# Output of a DFT surrogate for known or invented materials

[ML-r2SCAN+rVV10] PdS₂ monolayer on a ZrSiTe electrode: rigid work of separation = 0.3 J m-2
[ML-r2SCAN with hybrid band edges] Hf₀.₇Si₀.₃O₁.₇₁N₀.₁₉/WS₂ monolayer interface (remark: a learned potential made the glass; this method failed a lab check): conduction band offset Ec(Hf₀.₇Si₀.₃O₁.₇₁N₀.₁₉) − Ec(WS₂) = 1.9 eV
[ML-r²SCAN] Ba4RhCu3 (P-4m2): estimated VBM–CBM gap = 0.0 eV
[ML-HSE06 + spin-orbit coupling] HgMgS (Hg content 12.5%)/GaPSb (Sb content 25%) heterostructure on a (110) GaAs substrate (remark: this method failed a lab check): conduction band offset Ec(GaP₀.₇₅Sb₀.₂₅) − Ec(Hg₀.₁₂₅Mg₀.₈₇₅S) = 0.2 eV
[an ML model of a learned potential] amorphous Si73Al14Ti7La6 oxide: mass density ρm = 2.5 g/cm³
[ML-r²SCAN] Sr2Ca17AlSn5Rh4 (R-3m), (0001) surface: surface energy per unit area = 0.6 J m-2
[ML-r²SCAN] cubic NH₄BPO₄F (No. 198): hole effective mass mh* = 23 mₑ
[ML-r²SCAN] tetragonal Y₄Lu₆Cr₅O₃₀ (No. 121): electron effective mass = 4 mₑ